Estimated by a model fitted to DFT

compound, space group, system, functional, binding energy (positive if they attract) (Ru_Si(0) + Sc_Si(-1) → Ru_Si–Sc_Si(-1)) [eV]
4H-SiC, P63mc, one Ru atom in place of a host Si atom directly beside Sc substituting for Si, surrogate HSE06, 0.34